According to ML-r2SCAN meta-GGA, MoCo in Cmcm has a stiffness coefficient c44 of 99 GPa. According to ML-r2SCAN meta-GGA, hexagonal ordered TiPdIn₀.₅Ga₀.₅ in P6̄m2, No. 187 has a vm of 2.6 km s⁻¹. According to ML-r2SCAN meta-GGA, triclinic HfGeS₄ in P1, No. 1 has a r2SCAN gap without SOC of 1.4 eV. At the ML-r2SCAN meta-GGA level, hexagonal Ti₁₄LaCa in P6̄m2, No. 187 shows an imaginary part of the dielectric constant due to interband transitions at 2 eV of 26.